According to ML-r²SCAN+rVV10, F₂LaSe₂Y (space group R3̄m) has a shear modulus G of 33.9 GPa.
At the ML-r²SCAN+rVV10 level, Al₂As₈CdSr₇ (space group I4̄) shows a shear modulus G of 28.3 GPa.
At the ML-DFT (r2SCAN) level, Fe₃Hf₁₆Ru₃Si₉Ta (space group I4/mcm) shows a shear modulus G of 87 GPa.
According to ML-DFT (r2SCAN), OPt₂Zr₂ (space group P4/mmm) has a shear modulus G of 56 GPa.
According to ML-r²SCAN+D4, PbSi3O8 (space group P3221) has a shear modulus G of 27.6 GPa.
According to ML-DFT (r2SCAN), C₂NbTa₂ (space group R3̄m) has a shear modulus G of 165 GPa.
According to ML-r²SCAN+rVV10, AgO₃Se (space group C2/m) has a shear modulus G of 12.4 GPa.
According to ML-DFT (r2SCAN), LaBO3 (space group R-3c) has a shear modulus G of 38.5 GPa.